Crystal  Theory  Remark  Estimated Tauc gap energy E_T [eV]
amorphous Ba50B35Sr8Hf7 oxide  ML-r2SCAN with HSE06's shift  a learned potential made the glass; this method failed a lab check  5.15
a-Hf0.65B0.26Mg0.09O0.425N0.903  ML-r2SCAN with HSE06's shift  a learned potential made the glass; this method failed a lab check  3.21
a-(ZnO)0.61(MgO)0.25(GeO2)0.14  ML-r2SCAN with HSE06's shift  a learned potential made the glass; this method failed a lab check  2.84
amorphous Al61Si20K16Ta3 oxide  ML-r2SCAN with HSE06's shift  a learned potential made the glass; this method failed a lab check  5.75
a-Hf0.8W0.2O1.146N0.703  ML-r2SCAN with HSE06's shift  a learned potential made the glass; this method failed a lab check  3.18
a-Ga19P34Se47 (at.%)  ML-r2SCAN with HSE06's shift  a learned potential made the glass; this method failed a lab check  1.60
a-Zn9Sb37S54 (at.%)  ML-r2SCAN with HSE06's shift  a learned potential made the glass; this method failed a lab check  1.49
a-As9P12Te24Se55 (at.%)  ML-r2SCAN with HSE06's shift  a learned potential made the glass; this method failed a lab check  1.05